Properties predicted by machine learning for materials that may not exist (not simulated directly)

With an ML model of a learned potential, we obtain for amorphous gallium-antimony-selenium (11 at.% Ga, 23 at.% Sb and 66 at.% Se) a density ρ of 5.03 g cm⁻³.
Calculations on amorphous germanium-antimony-tellurium (19 at.% Ge, 7 at.% Sb and 74 at.% Te) with an ML model of a learned potential yield a density ρ of 5.53 g cm⁻³.
With an ML model of a learned potential, we obtain for amorphous Se21S79 a density ρ of 2.45 g cm⁻³.
Calculations on a-Mg-Si-Al-O (cation ratio Mg:Si:Al = 49:30:21) with an ML model of a learned potential yield a density ρ of 2.73 g cm⁻³.
Calculations on a-Ti-Al-Si-O (cation ratio Ti:Al:Si = 40:33:27) with an ML model of a learned potential yield a density ρ of 3.13 g cm⁻³.
With an ML model of a learned potential, we obtain for amorphous arsenic-tellurium-selenium (21 at.% As, 28 at.% Te and 51 at.% Se) a density ρ of 4.74 g cm⁻³.
Calculations on amorphous gallium-antimony-tellurium (23 at.% Ga, 43 at.% Sb and 34 at.% Te) with an ML model of a learned potential yield a density ρ of 5.69 g cm⁻³.
With an ML model of a learned potential, we obtain for a-Si-Mg-O (cation ratio Si:Mg = 69:31) a density ρ of 2.40 g cm⁻³.
With an ML model of a learned potential, we obtain for amorphous germanium-silicon-antimony-sulfur (10 at.% Ge, 16 at.% Si, 20 at.% Sb and 54 at.% S) a density ρ of 2.97 g cm⁻³.
With an ML model of a learned potential, we obtain for a-La-Y-Ta-O (cation ratio La:Y:Ta = 45:33:22) a density ρ of 6.09 g cm⁻³.
Calculations on a-Al₁₇.₉Ge₁₅.₄Y₈.₃O₃₅N₂₃.₄ with an ML model of a learned potential yield a density ρ of 3.99 g cm⁻³.
Calculations on amorphous Al41Si37Sc22 oxide with an ML model of a learned potential yield a density ρ of 2.78 g cm⁻³.